Estimates from a network trained on simulations (not first-principles results):

With ML-r2SCAN+rVV10 shifted to the HSE06 gap, we obtain for Al2CeCs2Mg3Se9 [P42/nnm, #134] an efficiency of an ideal solar cell 0.5 μm thick by direct absorption of 19.5 %.
With ML-r2SCAN+U shifted to the HSE06 gap, we obtain for LiScTe2 [R-3m, #166] an efficiency of an ideal solar cell 0.5 μm thick by direct absorption of 8.3 %.
With ML-r2SCAN+rVV10 shifted to the HSE06 gap, we obtain for Cd2MgSe3 [Cmc21, #36] an efficiency of an ideal solar cell 0.5 μm thick by direct absorption of 16.0 %.
With ML-r2SCAN+rVV10 shifted to the HSE06 gap, we obtain for Ca4P4Si [P42/nmc, #137] an efficiency of an ideal solar cell 0.5 μm thick by direct absorption of 16.1 %.
With ML-r2SCAN+rVV10 shifted to the HSE06 gap, we obtain for SrPb2Cl6 [P-4] an efficiency of an ideal solar cell 0.5 μm thick by direct absorption of 0.0 %.
With ML-r2SCAN+rVV10 shifted to the HSE06 gap, we obtain for AgAlP2Se6 [P-31c, #163] an efficiency of an ideal solar cell 0.5 μm thick by direct absorption of 12.1 %.
With ML-r2SCAN+rVV10 shifted to the HSE06 gap, we obtain for Cl6InNaTh [P-31c, #163] an efficiency of an ideal solar cell 0.5 μm thick by direct absorption of 0.0 %.
With ML-r2SCAN shifted to the HSE06 gap, we obtain for Al2(SeO4)3 [R-3] an efficiency of an ideal solar cell 0.5 μm thick by direct absorption of 0.0 %.
With ML-r2SCAN+rVV10 shifted to the HSE06 gap, we obtain for Cl16I6Li4Pa3Sr3 [Fdd2, #43] an efficiency of an ideal solar cell 0.5 μm thick by direct absorption of 0.8 %.
With ML-r2SCAN shifted to the HSE06 gap, we obtain for Cd3F18Y4 [I4/m, #87] an efficiency of an ideal solar cell 0.5 μm thick by direct absorption of 0.0 %.
Calculations on Fr2NaGdBr6 [Fm-3m] with ML-r2SCAN+rVV10 shifted to the HSE06 gap yield an efficiency of an ideal solar cell 0.5 μm thick by direct absorption of 0.0 %.
With ML-r2SCAN shifted to the HSE06 gap + spin-orbit coupling, we obtain for Li2PbSnO3S [Cm] an efficiency of an ideal solar cell 0.5 μm thick by direct absorption of 3.1 %.
Calculations on NiTiGeO5 [P-1] with ML-r2SCAN+U shifted to the HSE06 gap yield an efficiency of an ideal solar cell 0.5 μm thick by direct absorption of 0.2 %.
Calculations on Br9Li7Yb [P-3, #147] with ML-r2SCAN+rVV10 shifted to the HSE06 gap yield an efficiency of an ideal solar cell 0.5 μm thick by direct absorption of 0.8 %.
With ML-r2SCAN+rVV10 shifted to the HSE06 gap, we obtain for CF5NS [Pnma, #62] an efficiency of an ideal solar cell 0.5 μm thick by direct absorption of 0.0 %.
With ML-r2SCAN+U shifted to the HSE06 gap, we obtain for Co3Cs2F8 [C2/m, #12] an efficiency of an ideal solar cell 0.5 μm thick by direct absorption of 0.0 %.
With ML-r2SCAN shifted to the HSE06 gap, we obtain for Cs2F4Sr [Cm, #8] an efficiency of an ideal solar cell 0.5 μm thick by direct absorption of 0.0 %.
With ML-r2SCAN+rVV10 shifted to the HSE06 gap, we obtain for F2Zr [P21/m, #11] an efficiency of an ideal solar cell 0.5 μm thick by direct absorption of 18.2 %.
Calculations on CrO6SbZr [P-31c, #163] with ML-r2SCAN shifted to the HSE06 gap yield an efficiency of an ideal solar cell 0.5 μm thick by direct absorption of 0.0 %.
Calculations on SbF5 [I4/m] with ML-r2SCAN+rVV10 shifted to the HSE06 gap yield an efficiency of an ideal solar cell 0.5 μm thick by direct absorption of 0.0 %.
Calculations on BaCrO6Se [C2, #5] with ML-r2SCAN shifted to the HSE06 gap yield an efficiency of an ideal solar cell 0.5 μm thick by direct absorption of 5.1 %.
With ML-r2SCAN+rVV10 shifted to the HSE06 gap, we obtain for HoInSe3Zn [Cmcm, #63] an efficiency of an ideal solar cell 0.5 μm thick by direct absorption of 11.2 %.
Calculations on C6F8N3S2 [P-1, #2] with ML-r2SCAN+rVV10 shifted to the HSE06 gap yield an efficiency of an ideal solar cell 0.5 μm thick by direct absorption of 19.2 %.
Calculations on K2O5SiTi [P4/nmm, #129] with ML-r2SCAN shifted to the HSE06 gap yield an efficiency of an ideal solar cell 0.5 μm thick by direct absorption of 0.1 %.